According to ML-HSE06, tetragonal SrAg2S2 [I4/mmm, no. 139] has a predicted band gap of 1.67 eV.

At the ML-r2SCAN level, triclinic Sr4TiMn3O12 [P-1, no. 2] shows a bulk modulus B of 183 GPa.

At the ML-r2SCAN+rVV10 level, Te0.47Ge0.24As0.21Zn0.08 glass (remark: a learned potential made the glass) shows a volumetric mass density of 5.29 g/cm3.

According to ML-r2SCAN+rVV10 with HSE06 band edges, P63/mmc Ru(10-11) on P4/mmm K2PtCl4(111) (remark: this method failed a lab check) has an electron Schottky barrier of 0.83 eV.